ML estimates for materials that may not exist (not calculations):

Ba(110)/Si3N4(10−10) (β-silicon nitride structure) interface; ML-r²SCAN+rVV10 (remark: this method failed a lab check); ideal work of separation 2.3 J m-2
Au(001) on Li3PO4(010) (lithiophosphate structure); ML-r²SCAN+rVV10 (remark: this method failed a lab check); ideal work of separation 0.6 J m-2
Ni(111) on MoC(10−10) (tungsten carbide structure); ML-r²SCAN+rVV10 (remark: this method failed a lab check); ideal work of separation 4.9 J m-2
Ag(111) on Li2O(111) (antifluorite structure); ML-r²SCAN+rVV10 (remark: this method failed a lab check); ideal work of separation 0.6 J m-2
Mg(0001) on WB(112) (α-MoB structure); ML-r²SCAN+rVV10 (remark: this method failed a lab check); ideal work of separation 2.4 J m-2
Sr(111)/ZrSiO4(101) (zircon type) interface; ML-r²SCAN+rVV10 (remark: this method failed a lab check); ideal work of separation 1.5 J m-2
Ir(111) on Mo2N(001) (anti-anatase structure); ML-r²SCAN+rVV10 (remark: this method failed a lab check); ideal work of separation 4.3 J m-2
RuAl(110)/Y2Si2O7(111) (thortveitite type) interface; ML-r²SCAN+rVV10 (remark: this method failed a lab check); ideal work of separation 1.1 J m-2
Pt(001)/YF3(001) (β-YF3 type) interface; ML-r²SCAN+rVV10 (remark: this method failed a lab check); ideal work of separation 0.7 J m-2
Sb(0001)/Sc2Si2O7(111) (thortveitite type) interface; ML-r²SCAN+rVV10 (remark: this method failed a lab check); ideal work of separation 0.3 J m-2
CuPd(110)/Al-ended V2AlC(0001) (211 MAX type) interface; ML-r²SCAN+rVV10 (remark: this method failed a lab check); ideal work of separation 4.0 J m-2
Sr(111) on ZnO(11−20) (wurtzite structure); ML-r²SCAN+rVV10 (remark: this method failed a lab check); ideal work of separation 1.7 J m-2